Estimates for ideal, clean interfaces

## monoclinic InTaO4 (010) grown on trigonal BeF2 (10-10)
ML-r2SCAN+rVV10 results
interfacial work of separation: 1.48 J m-2